# Predictions of a model fitted to DFT (not simulated directly)

When a SrGeO₃/PbHfO₃ heterostructure, pseudomorphic on Ba₀.₅Sr₀.₅TiO₃(001) is calculated with an ML model of a dielectric-dependent hybrid with spin–orbit coupling (remark: this method failed a lab check), the hole barrier from the first layer into the second is -0.69 eV.
We ran an ML model of a dielectric-dependent hybrid with spin–orbit coupling on a β-Al₁.₂₅In₀.₂₅Ga₀.₅O₃/β-Al₁.₅In₀.₂₅Ga₀.₂₅O₃ heterostructure, pseudomorphic on β-Al₀.₂₅Ga₁.₇₅O₃(010) (remark: this method failed a lab check) and found that its hole barrier from the first layer into the second is 0.05 eV.
When a PbHfO₃/Ba₀.₅Pb₀.₅Zr₀.₇₅Ge₀.₂₅O₃ heterostructure, pseudomorphic on SrZr₀.₅Hf₀.₅O₃(001) is calculated with an ML model of a dielectric-dependent hybrid with spin–orbit coupling (remark: this method failed a lab check), the hole barrier from the first layer into the second is 0.37 eV.
When a PbTiO₃/PbZrₓGe₁₋ₓO₃ (x = 0.25) heterostructure, pseudomorphic on PbTiO₃(001) is calculated with an ML model of a dielectric-dependent hybrid with spin–orbit coupling (remark: this method failed a lab check), the hole barrier from the first layer into the second is 0.29 eV.